Rough figures, taken from calculations and perturbed at random

Ni, Cu substituting Ni and migrating via a Ni vacancy, fcc by approximate r2SCAN → migration barrier (in all three dimensions) 1.33 eV